Estimated by a model fitted to DFT

- α-Al2O3, W_Al-Y_Al pair: surrogate HSE06 binding energy in the neutral charge state 0.21 eV
- α-quartz SiO2 [P3221], one Sr atom in place of a host Si atom and the Si vacancy on neighbouring sites: ML-HSE06 binding energy (positive if they attract) (Sr_Si(+1) + v_Si(0) → Sr_Si–v_Si(+1)) 4.59 eV